Surrogate-model predictions

{"compound": "β-silicon carbide", "system": "Va_Si-Pd_Si pair", "method": "estimated HSE06", "remark": "shallow levels aren't counted", "double acceptor level (2−/1−) above Ev [eV]": 1.83}
{"compound": "monoclinic HfO2", "space_group": "P21/c", "system": "interstitial Cu next to interstitial vanadium (V, which isn't a vacancy)", "method": "ML-estimated HSE06", "remark": "shallow levels aren't counted", "double acceptor level (2−/1−) above Ev [eV]": 5.13}